Machine-learning estimates, not calculations

Formula  Symmetry  Case  Theory  Remark  Result
C-type Y₂O₃  -  Mg dopant on an Y site neighboring an O self-interstitial  ML-estimated HSE  -  binding energy E_b (neutral defects, positive means attraction) 0.89 eV
rutile GeO2  P42/mnm  Ca on Ge's site next to Ga on Ge's site  surrogate HSE  -  binding energy E_b (Ca(Ge)[-] + Ga(Ge)[-] -> (Ca(Ge)–Ga(Ge))[2-], positive means attraction) -0.12 eV
zinc-blende GaSb  F-43m  Re on Ga's site next to a vacancy of Sb  ML-predicted HSE  shallow levels aren't counted  (+/0) thermodynamic transition level below the conduction band edge 0.45 eV
diamond-cubic Ge  #227  substitutional Ga dopant neighboring a C interstitial  ML-estimated HSE  shallow levels aren't counted  (0/-) thermodynamic transition level above the valence band edge 0.49 eV